The (001) surface of DyNbO4 (space group P2/c) (from the bulk band edges) was studied in ML-DFT-r2SCAN (remark: 4f levels left out), where its ionization potential (IP) equals 7.8 eV. the Sr5C2P6(010) surface (space group Pbam) (from the bulk band edges) was studied in ML-r2SCAN+rVV10, where its ionization potential (IP) equals 2.9 eV. Within ML-DFT-HSE06, the Sr2NiWO6(001) surface (space group P21/c) (from the bulk band edges) is found to have an ionization potential (IP) of 5.1 eV. Within ML-DFT-HSE06, the Sr2YPaP4(111) surface (space group P2/m) (from the bulk band edges) is found to have an ionization potential (IP) of 4.1 eV. Within ML-DFT-HSE06, the ZnTiO3(11-20) surface (space group R-3) (from the bulk band edges) is found to have an ionization potential (IP) of 8.3 eV. the BaPdTeO6(0001) surface (space group P312) (from the bulk band edges) was studied in ML-DFT-r2SCAN, where its ionization potential (IP) equals 3.7 eV. the Ba3BiRuIrO9(33-1) surface (space group Cc) (from the bulk band edges) was studied in ML-DFT-HSE06, where its ionization potential (IP) equals 4.6 eV. the Ag3Ga(PO4)2(21-1) surface (space group P2) (from the bulk band edges) was studied in ML-DFT-r2SCAN, where its ionization potential (IP) equals 6.5 eV. Within ML-DFT-r2SCAN, the LaBAs2(01-12) surface (space group P-3) (from the bulk band edges) is found to have an ionization potential (IP) of 4.1 eV. The (110) surface of Nd4Al2O9 (space group P42) (from the bulk band edges) was studied in ML-DFT-HSE06 (remark: 4f levels left out), where its ionization potential (IP) equals 6.1 eV. The (20-1) surface of La4Al2O9 (space group P21/c) (from the bulk band edges) was studied in ML-DFT-HSE06, where its ionization potential (IP) equals 6.4 eV. Within ML-DFT-HSE06, the YCu3O6(01-13) surface (space group P-3m1) (from the bulk band edges) is found to have an ionization potential (IP) of 7.3 eV. the Li2MnF6(01-12) surface (space group R3) (from the bulk band edges) was studied in ML-r2SCAN+U+rVV10, where its ionization potential (IP) equals 10.1 eV. the Sr2Mn2As2O(131) surface (space group C2/m) (from the bulk band edges) was studied in ML-DFT-HSE06, where its ionization potential (IP) equals 4.1 eV. Within ML-DFT-r2SCAN, the BaAg2SiS4(010) surface (space group I222) (from the bulk band edges) is found to have an ionization potential (IP) of 4.9 eV. Within ML-DFT-r2SCAN, the U2Cd4Cu12Bi6O25(20-1) surface (space group C2/m) (from the bulk band edges) is found to have an ionization potential (IP) of 4.9 eV.